The neutral Fe vacancy in FeIrSi2 (space group No. 4) (under iron-rich conditions) was studied in ML-r²SCAN, where its defect formation energy equals 0.70 eV.
Within ML-r²SCAN, Ba21Sc8Pt7C12 (space group No. 225) is found to have a predicted band gap of 0.00 eV.
amorphous SiO2/HfO2 with an oxide layer of 75% W and 25% Tm was studied in ML-r²SCAN (remark: a learned potential made the glass; this method failed a lab check; the HfO2 is largely crystalline), where its threshold shift equals -0.142 V.
Nb3V8Pt (space group No. 160) was studied in ML-r²SCAN, where its energy of formation equals -0.16 eV per atom.